Machine-learning estimates, not calculations

With estimated HSE06, we obtain for Mo on Hf's site next to Si on Hf's site in polar orthorhombic HfO2 a pair binding energy at total charge -8 of -0.97 eV.
Calculations on a complex of interstitial copper and an extra, interstitial hydrogen atom in alpha-Al2O3 (R-3c) with ML-HSE06 (remark: shallow levels aren't counted) yield a ε(0/-2) referenced to the valence band edge of 7.71 eV.
Calculations on one Cl atom in place of a host Si atom directly beside one F atom in place of a host C atom in 4H-SiC with surrogate HSE06 yield an equilibrium binding energy at the valence band's top of -1.33 eV.
Calculations on a complex of a vacant In site and O at an interstitial site at nearest-neighbour separation in bixbyite In2O3 with ML-HSE06 (remark: shallow levels aren't counted) yield a +1/0 charge-state transition energy above the VBM of 1.52 eV.
With ML-estimated HSE06, we obtain for one Mg atom in place of a host Si atom immediately neighbouring one Ba atom in place of a host Si atom in HfSiO4 (I41/amd) a binding energy (positive if they attract) (Ba_Si(-2) + Mg_Si(-2) → Ba_Si–Mg_Si(-4)) of -1.13 eV.
Calculations on Sr_Ga + V_Ga complex with charge -4 in Ga2O3 (C2/m) (β-phase) with estimated HSE06 yield a hopping barrier for long-range diffusion of 2.42 eV.
Calculations on the Be_Ga-Mn_Ga complex in cubic GaSb with estimated HSE06 yield a binding energy (positive if they attract) (Be_Ga(-1) + Mn_Ga(-1) → Be_Ga–Mn_Ga(-2)) of -0.19 eV.
With surrogate HSE06, we obtain for a Mo_Si substitution paired with a copper interstitial in sinoite (Si2N2O) (remark: shallow levels aren't counted) a position of the +1/0 level above the VBM of 3.6 eV.
Calculations on Na occupying one Zr site as a nearest neighbour of Be on the Zr sublattice in monoclinic ZrO2 with ML-predicted HSE06 (remark: shallow levels aren't counted) yield a (-1/-3) level measured from the valence band maximum of 1.71 eV.
With estimated HSE06, we obtain for Sn on Ge's site next to a vacancy of Ge in zinc-blende SiGe (an ordered alloy) (remark: shallow levels aren't counted) a distance of the 0/-1 level below the conduction band of 0.56 eV.
Calculations on the Cl_N-Cu_i pair in wurtzite GaN with surrogate HSE06 (remark: shallow levels aren't counted) yield a (+3/+1) level measured from the valence band maximum of 2.04 eV.
Calculations on the Cd_Hf-N_i pair in Hf0.5Zr0.5O2 in hafnia's polar orthorhombic form, with Hf and Zr in alternate (001) planes with estimated HSE06 yield a binding energy of the -3 complex of -0.08 eV.
Calculations on a nearest-neighbor pair of an extra, interstitial hydrogen atom and a F_i interstitial in diamond with surrogate HSE06 (remark: shallow levels aren't counted) yield a transition level above valence band (-1/-2) of 5.04 eV.
With surrogate HSE06, we obtain for a F atom occupying a P lattice site adjacent to an interstitial vanadium atom in cubic InP (F-43m) (remark: shallow levels aren't counted) a (3+/2+) charge transition level below the CBM of 0.93 eV.
Calculations on interstitial Fe in the +2 charge state in wurtzite ZnO with estimated r2SCAN yield a migration energy of 0.77 eV.
Calculations on the 1NN complex of one Cl atom in an interstitial position with S on the N sublattice in hexagonal BN with ML-estimated HSE06 (remark: shallow levels aren't counted) yield a position of the +2/+1 level above the VBM of 1.93 eV.